Tl (0001) in contact with NaTaO₃ (010) / ML-r2SCAN+rVV10 with HSE06 band edges / Schottky barrier Φn: 0.43 eV
Al2GeO5 (Cmc21), (100) surface / ML-r2SCAN+rVV10 / IP: 7.62 eV
hexagonal ordered Ba₀.₅Ca₀.₅MnO₃ (101̄0) (#194), from the bulk band edges / ML-DFT-HSE06 / IP: 5.36 eV
TlY4N3 (P63/mmc), N migration by the vacancy mechanism, path: the easiest / ML-r2SCAN on a learned potential's paths / migration barrier Em: 2.84 eV
interface of In₀.₅Ga₀.₅As₀.₉₃₇₅Sb₀.₀₆₂₅ with Hg₀.₃₇₅Zn₀.₆₂₅S₀.₅Te₀.₅, pseudomorphic on GaAs(001) / ML-HSE06+SOC (remark: this method failed a lab check) / ΔEv (In₀.₅Ga₀.₅As₀.₉₃₇₅Sb₀.₀₆₂₅ relative to Hg₀.₃₇₅Zn₀.₆₂₅S₀.₅Te₀.₅): 0.31 eV
a-Ga–Si–Te (19 at.% Ga, 39 at.% Si and 42 at.% Te) / ML-r2SCAN+rVV10 (remark: a learned potential made the glass) / formation energy relative to the pure elements: -0.02 eV/atom
HgCd7Te8 (F-43m), La on Hg's site / ML-DFT-HSE06 (remark: further charges may be stable) / transition level ε(1+/0) measured from the VBM: 1.28 eV
interface of InGaSb (In fraction 0.5) with InGaSb (In fraction 0.6875), pseudomorphic on GaSb(001) / ML-HSE06+SOC (remark: this method failed a lab check) / ΔEc (In₀.₆₈₇₅Ga₀.₃₁₂₅Sb relative to In₀.₅Ga₀.₅Sb): -0.07 eV
triclinic LiIn₈Cu₇Si₃₂P₃₂ (#2) / ML-DFT-r2SCAN / shear elastic modulus: 53 GPa
interface of ZnCdSe (Zn fraction 0.5625) with ZnMgSe (Zn fraction 0.125), pseudomorphic on InP(001) / ML-HSE06+SOC (remark: this method failed a lab check) / ΔEv (Zn₀.₅₆₂₅Cd₀.₄₃₇₅Se relative to Zn₀.₁₂₅Mg₀.₈₇₅Se): 0.75 eV
amorphous Al92La8 oxynitride with 14% N / ML-DFT-r2SCAN (remark: a learned potential made the glass) / predicted Eg (with band tails): 3.33 eV
PdBi₂–single-layer phosphorene interface / ML-r2SCAN+rVV10 with HSE06 band edges (remark: this method failed a lab check) / Schottky barrier Φn: 0.33 eV
BaBi2Mn2O7 (I4/mmm), neutral Bi vacancy, Bi-rich / ML-r2SCAN+U / energy of formation: 2.06 eV
Y2Ni3 (Immm) / ML-DFT-r2SCAN / ωp: 3.44 eV
triclinic Zr₁₅GaO₃₂ (#1) / ML-DFT-r2SCAN / compression modulus: 200 GPa
a-GeS (atomic ratio Ge:S = 25:75) / ML-r2SCAN+D3 (remark: a learned potential made the glass) / energy of formation (E_form): -0.19 eV/atom
EuMgB5O10 (P21/c) / ML-DFT-r2SCAN (remark: without LO-TO splitting) / top zone-centre optical mode: 1443 1/cm
orthorhombic CaRh₄S₇ (#31), calcium-site vacancy (V(Ca)) / ML-DFT-HSE06 (remark: further charges may be stable) / transition level ε(0/1-) measured from the VBM: 0.25 eV
LaBiSnS5 (Pmc21) / ML-r2SCAN+rVV10 / effective mass of holes: 1.21 m₀
orthorhombic Nd₃TaO₇ (011) (#63) / ML-DFT-r2SCAN (remark: 4f levels left out) / IP: 6.09 eV
AgCaAlSe3 (I-42d), (110) surface / ML-r2SCAN+rVV10 / IP: 5.73 eV
monoclinic TaVMoS₆ (#3) / ML-r2SCAN+rVV10 / enthalpy of formation: -1.08 eV/atom
AgMg (110) in contact with Ta-terminated Ta₂AlC (0001) / ML-r2SCAN+rVV10 (remark: this method failed a lab check) / W_sep: 3.21 J/m^2
rhombohedral BiTmO₃ (#161) / ML-DFT-HSE06 (remark: 4f levels left out) / predicted bandgap energy: 4.38 eV
monoclinic Ga₂CuAgTeS₃ (#5), neutral sulfur-site vacancy (V(S)), S-rich / ML-DFT-r2SCAN / energy of formation: 2.30 eV
tetragonal Zr₂Mn (#82) / ML-DFT-r2SCAN / enthalpy of formation: 0.03 eV/atom
a-Na–As–Se (26 at.% Na, 15 at.% As and 59 at.% Se) / ML-r2SCAN with HSE06's shift (remark: a learned potential made the glass; this method failed a lab check) / predicted Tauc optical gap: 1.75 eV
P3̄m1 MgBr₂ (0001) contacted by Fm3̄m Pt (100) / ML-r2SCAN+rVV10 with HSE06 band edges (remark: this method failed a lab check) / Schottky barrier Φn: 2.25 eV
triclinic C₆H₄CsNO₃ (#2), neutral oxygen-site vacancy (V(O)), O-rich / ML-DFT-r2SCAN / energy of formation: 2.46 eV
orthorhombic Ti₆TaSnO (102) (#31) / ML-DFT-r2SCAN / surface energy σ: 2.00 J/m^2
AlZnFe8TcNiPd (Cm) / ML-DFT-r2SCAN / shear elastic modulus: 64 GPa
TiAl2 (I41/amd), (110) surface / ML-DFT-r2SCAN / WF: 4.32 eV